Surrogate-model predictions

Calculations on a complex of Mg at an Al site and an extra, interstitial Li atom in α-Al2O3 with surrogate HSE06 (remark: shallow levels aren't counted) yield a E_C − ε(+1/0) of 7.77 eV. With estimated HSE06, we obtain for rhenium substituting for hafnium next to yttrium on the zirconium site in HfZrO4 in Pc (an ordered alloy) (remark: shallow levels aren't counted) a E(-1/-2) − E_VBM of 4.71 eV. With estimated r2SCAN, we obtain for Ru migration by the vacancy mechanism in Si in Fd-3m (diamond-cubic, on Si's site, paired with a vacancy of Si, charge +1) a migration energy of 1.56 eV. Calculations on one H atom in an interstitial position immediately neighbouring an extra Be atom between lattice sites in β-SiC with ML-estimated HSE06 yield a binding energy, neutral complex from neutral partners of 2.79 eV.